ML-DFT-r2SCAN predicts that ScGaO3 (scandium gallium oxide) (I-4m2) has a shear modulus G of 69 GPa. ML-DFT-r2SCAN predicts that a single Hg ↔ Mg site swap in ordered Mg0.5Hg0.5Se (P3m1) (charge: 0) has a formation energy of a pair of neighbouring anti-site defects of -0.07 eV. an ML model of a dielectric-dependent hybrid+SOC gives the CaZrxGe1−xO3 (x = 0.5)–LaAlxY1−xO3 (x = 0.5) heterointerface on PbZr0.25Hf0.75O3(001) (remark: this method failed a lab check) a valence band offset ΔE_v (positive if lower in LaAl0.5Y0.5O3) of -0.37 eV. ML-DFT-r2SCAN predicts that a-(SiO2)0.78(Ta2O5)0.146(La2O3)0.073 (remark: a learned potential made the glass) has a formation energy per atom of -3.02 eV/atom. ML-DFT-r2SCAN gives SiC19N20 (P-1) a bulk modulus B_0 of 10.2 GPa. ML-DFT-r2SCAN predicts that Mg2Rb2GaB5 (magnesium rubidium gallium boride) (P-3m1) has a heat of formation of -0.06 eV/atom. ML-r²SCAN with HSE06 band edges predicts that W on 3C-SiC(001) (remark: this method failed a lab check) has an n-type barrier height of 0.53 eV. ML-DFT-r2SCAN gives amorphous Si45Al37La18 oxynitride with 46% N (remark: a learned potential made the glass) a static relative permittivity ε_r of 11.8. ML-DFT-r2SCAN predicts that Ba2TiMnS6 (barium titanium manganese sulfide) (P3) has a shear modulus G of 24.5 GPa. ML-r²SCAN+rVV10 with HSE06 band edges gives Fm-3m K2O(111) covered by Fm-3m NaBr(100) a valence band offset ΔE_v (positive if lower in K2O) of -3.78 eV. ML-r²SCAN+rVV10 with HSE06 band edges gives ML MoTe2 in contact with Rh(110) (remark: this method failed a lab check) an n-type barrier height of 0.76 eV. ML-r²SCAN+U predicts that Mg4MnO5 (magnesium manganese oxide) (P3m1) (at 300 K) has a phonon thermal conductivity of the isotopically pure crystal of 28.3 W/m-K. ML-DFT-r2SCAN predicts that Ac4ScAg3Se3S6 (Cm) has a hole eff. mass of 0.75 m₀. ML-DFT-r2SCAN predicts that a single K ↔ Ba site swap in K5Ba intermetallic (Cmmm) (charge: 0) has a formation energy of a pair of neighbouring anti-site defects of -0.16 eV. ML-DFT-HSE06 gives CaSnSe3 (calcium tin selenide) (R-3) a predicted band-gap energy of 1.63 eV. ML-DFT-r2SCAN predicts that the crystalline MoTiN2/a-SiO2 interface (remark: a learned potential made the glass) has an unrelaxed work of adhesion of 0.83 J m-2.